Surrogate-model predictions

| formula | functional | remark | result |
|---|---|---|---|
| Fm-3m HfC (100)/C2/m NbAs<sub>2</sub> (20-1) | ML-estimated r2SCAN+rVV10 | - | ideal work of separation (W<sub>sep</sub>) 1.81 J/m² |
| Cu3Au(111) on SiO2(0001) (quartz structure) | ML-estimated r2SCAN+rVV10 | this method failed a lab check: a work of adhesion's change between two substrates | separation work 0.45 J/m² |
| Ca (111)/CaMoO<sub>4</sub> (001) | ML-estimated r2SCAN+rVV10 | this method failed a lab check: a work of adhesion's change between two substrates | separation work 1.25 J/m² |
| Pm-3m NiAl (110)/P4<sub>2</sub>/mnm IrO<sub>2</sub> (110) | ML-estimated r2SCAN+rVV10 | - | ideal work of separation (W<sub>sep</sub>) 3.1 J/m² |